ML estimates for real and hypothetical materials

CoHfNb2 (No. 99) by ML-DFT (r2SCAN) => ΔHf -0.07 eV/atom
La2ZnNiS5 (P4/ncc) by ML-r2SCAN+rVV10 => bulk modulus K 71 GPa
Al-Si-La-O-N glass (cation ratio Al:Si:La = 61:36:3, N/(N+O) = 0.4) by ML-DFT (r2SCAN) (remark: a learned potential made the glass) => formation energy -2.27 eV/atom
amorphous Si39Te48Se13 by ML-r2SCAN with HSE06's shift (remark: a learned potential made the glass; this method failed a lab check) => predicted optical band gap (Tauc) 1.39 eV
aluminum(111)–Al-terminated vanadium aluminum carbide (0001) (211 MAX structure) interface by ML-r2SCAN+rVV10 (remark: this method failed a lab check) => work of separation 2.24 J m-2
Ba2LuInO5 (P21/c), (100) surface, from the bulk band edges by ML-DFT (r2SCAN) => IP 5.39 eV
cubic nickel monoaluminide (110)/tetragonal barium molybdate (001) by ML-r2SCAN+rVV10 with HSE06 band edges (remark: this method failed a lab check) => barrier height ΦBn 0.85 eV
AgBaO9P3 (No. 19), Ag-site Sr, optimal growth conditions for forming the defect by ML-r2SCAN with HSE06 band edges (remark: further charges may be stable) => defect formation energy at mid-gap 1.77 eV
ScMgAuSn (Pmmm) by ML-DFT (r2SCAN) => ΔHf -0.58 eV/atom
V3Pd on Ge(111) by ML-DFT (r2SCAN) => interfacial energy per unit area (γ_int) 0.33 J m-2
Zn0.25Cd0.75Se/Zn0.125Mg0.875Se on MgSe(001) by ML-HSE06 with spin–orbit coupling (remark: this method failed a lab check) => conduction band offset Ec(Zn0.125Mg0.875Se) − Ec(Zn0.25Cd0.75Se) 1.03 eV
Al0.9375Ga0.0625As/AlAs0.8125Sb0.1875 on AlAs(110) by ML-HSE06 with spin–orbit coupling (remark: this method failed a lab check) => valence band offset Ev(Al0.9375Ga0.0625As) − Ev(AlAs0.8125Sb0.1875) -0.37 eV
Au2Ga contact to InAlAs2(001) by ML-DFT (r2SCAN) => interfacial energy per unit area (γ_int) 0.39 J m-2
Ru2Si contact to 3C-SiC(100) by ML-r2SCAN with HSE06 band edges (remark: this method failed a lab check) => barrier height ΦBn 0.62 eV
largely disordered Zr3Cr gate on a-ZrO2, with 4.5 O/nm² at the interface by ML-DFT (r2SCAN) (remark: a learned potential made the glass; this method failed a lab check) => effective work function (EWF) 3.56 eV
MgO6PtSb2 (No. 14), at 300 kelvin by ML-DFT (r2SCAN) => lattice thermal conductivity without isotope scattering 5.2 W/(m K)
BiIn3Se6 (No. 23) by ML-r2SCAN+rVV10 (remark: without LO-TO splitting) => highest-frequency Γ mode without LO–TO splitting 231 cm⁻¹
La5Si3 contact to aluminum nitride (000-1) by ML-DFT (r2SCAN) => interfacial energy per unit area (γ_int) 1.44 J m-2
Al0.5Ga0.5As0.8125Sb0.1875/GaPSb (43.75% Sb) interface on a (001) AlP substrate by ML-HSE06 with spin–orbit coupling (remark: this method failed a lab check) => valence band offset Ev(Al0.5Ga0.5As0.8125Sb0.1875) − Ev(GaP0.5625Sb0.4375) -0.32 eV
Ca3Cl8Rb2 (No. 12) by ML-r2SCAN+rVV10 => predicted bandgap 5.95 eV
In0.1875Al0.8125As/In0.125Al0.75Ga0.125As0.625Sb0.375 on InP(001) by ML-HSE06 with spin–orbit coupling (remark: this method failed a lab check) => valence band offset Ev(In0.1875Al0.8125As) − Ev(In0.125Al0.75Ga0.125As0.625Sb0.375) -0.38 eV
HfHSeCl (R3m) by ML-r2SCAN+rVV10 => electron effective mass m* 0.90 m0
titanium silicon hafnium oxide glass (Ti0.79Si0.16Hf0.05O2) by ML-r2SCAN+rVV10 (remark: a learned potential made the glass) => dens. 3.92 g cm⁻³
O22Te8Zr3 (No. 2) by ML-DFT (r2SCAN) => predicted bandgap 3.58 eV